These calculated values have been blurred a little, so none is exact

Formula, Space group, System, Theory, Remark, Result
HfO2, P21/c, "P atom at an interstitial site in the +5 charge state, monoclinic", approximate r2SCAN, -, migration barrier (within the (1 0 0) plane) 2.2 eV
InP, F-43m, "Ti hopping via vacancies, zinc-blende, on In's site, paired with a vacancy of In, charge -2", approximate r2SCAN, -, migration barrier (in all three dimensions) 1.7 eV
wurtzite GaN, -, substitutional Mn on the Ga site as a nearest neighbour of one C atom in place of a host N atom, approximate HSE06, -, ε(0/-1) − E_V 1.23 eV
wurtzite AlN, -, Li on Al's site next to interstitial H, approximate HSE06, -, E_B (neutral) 4.93 eV
HfSiO4, I41/amd, "interstitial Ge atoms, q = +4, zircon-type", approximate HSE06, "r2SCAN's barrier changed by +0.46 eV from the smaller supercell to the larger, so it may not be converged in the cell's size", migration energy (along [0 0 1]) 0.85 eV
alpha-Al2O3, R-3c, nearest-neighbor pair of yttrium in place of one aluminum atom and magnesium in place of one aluminum atom, approximate HSE06, -, "+2/+1 level, VBM-referenced 0.17 eV"
SiC, F-43m, "N_C–V_C pair in the +2 charge state, 3C, unpaired electrons: 1", approximate r2SCAN, -, migration enthalpy (in all three dimensions) 4.68 eV
diamond, -, extra C atom between lattice sites directly beside P occupying one C site, approximate HSE06, P_C–C_i(+1) is lower with its parts further apart; the host may rearrange around P_C–C_i(-1), "+1/-1 level, VBM-referenced 1.99 eV"
"Hf0.5Zr0.5O2 in hafnia's polar orthorhombic form, with Hf and Zr in alternate (001) planes", -, La on Hf's site next to Ti on Hf's site, approximate HSE06, -, transition level above valence band (-2/-3) 5.45 eV
m-ZrO2, -, substitutional N on the O site directly beside Al substituting for Zr, approximate HSE06, -, pair binding energy for a Fermi level at the conduction band's bottom -0.13 eV
SiO2, -, "interstitial K atoms in charge state +1, α-quartz", approximate r2SCAN, -, kinetic barrier to long-range diffusion (along [0 0 1]) 0.1 eV
germanium, -, boron at a germanium site paired with substitutional nitrogen on the germanium sublattice, approximate HSE06, -, binding energy for E_F pinned at mid-gap -0.15 eV